ML-r2SCAN+rVV10 predicts that monoclinic C10H8O8Zn (C2/c, No. 15) has a universal anisotropy of 5.1.

ML-HSE06 gives monoclinic RbLu(SeO3)Cl2 (P21/c, No. 14) an optical polarizability of 15.9 Å³ per formula unit.